Calculated results with some random noise added

approximate HSE06 run on monoclinic HfO2, Al_Hf substitution paired with Lu at a Hf site (remark: the host may rearrange around Al_Hf–Lu_Hf(0)) finished: binding energy (attraction positive) for Al_Hf(0) + Lu_Hf(0) → Al_Hf–Lu_Hf(0) = 1.84 eV
approximate HSE06 run on HfZrO4 (Pc), lanthanum in place of one hafnium atom paired with nitrogen substituting for oxygen, an ordered alloy finished: binding energy (positive if they attract) (La_Hf(-1) + N_O(-1) → La_Hf–N_O(-2)) = -0.3 eV
approximate HSE06 run on wurtzite GaN, substitutional C on the Ga site paired with an empty Ga lattice site at nearest-neighbour distance finished: binding energy (attraction positive) for C_Ga(+1) + v_Ga(-1) → C_Ga–v_Ga(0) = 1.86 eV
approximate HSE06 run on zinc-blende AlAs (F-43m), complex of Te in place of one As atom and a vacancy on the Al site (remark: v_Al can rearrange into a lower defect) finished: pair binding energy at total charge +1 = 1.12 eV
approximate HSE06 run on beta-Ga2O3 (C2/m), vacancy left by a missing O atom and C at a site normally held by O on neighbouring sites finished: binding energy (attraction positive) for C_O(0) + v_O(0) → C_O–v_O(0) = 0.46 eV
approximate HSE06 run on w-AlN, vacancy left by a missing Al atom as a nearest neighbour of O occupying one N site (remark: v_Al can rearrange into a lower defect) finished: defect-pair binding energy for O_N(+1) + v_Al(0) → O_N–v_Al(+1) = 1.42 eV
approximate HSE06 run on diamond cubic Si (Fd-3m), Ge_Si-Ni_i complex (remark: Ge_Si–Ni_i(0) is lower with its parts further apart) finished: binding energy (positive if they attract) (Fermi level at the conduction band's bottom) = -0.11 eV
approximate HSE06 run on hexagonal La2O3, vacancy of La next to interstitial H finished: fixed-charge binding energy for v_La(-3) + H_i(-1) → v_La–H_i(-4) = 0.25 eV
approximate HSE06 run on anatase TiO2 (I41/amd), O vacancy with the Ti monovacancy as its nearest neighbour (remark: the host may rearrange around v_O–v_Ti(0); the host may rearrange around v_Ti(0)) finished: binding energy with pair and constituents neutral = 4.32 eV
approximate HSE06 run on m-ZrO2, Mg_Zr-Sc_Zr complex (remark: the host may rearrange around Mg_Zr–Sc_Zr(0); the host may rearrange around Mg_Zr(+1)) finished: complex binding energy for total charge 0 = 0.92 eV
approximate HSE06 run on 4H-SiC, B on Si's site next to F on C's site finished: binding energy of the complex formed via B_Si(-1) + F_C(+1) → B_Si–F_C(0) = 1.98 eV
approximate HSE06 run on bulk hexagonal BN, oxygen atom occupying a nitrogen site next to a V_B vacancy (remark: v_B can rearrange into a lower defect) finished: binding energy (positive if they attract) (between neutral defects) = 6.74 eV